Values estimated by a neural network for possibly hypothetical materials (not first-principles results)

RbV4O6 (P4/mmm), O migration by the vacancy mechanism, path: the easiest
functional: ML-r²SCAN on a learned potential's paths
activation energy for migration: 1.45 eV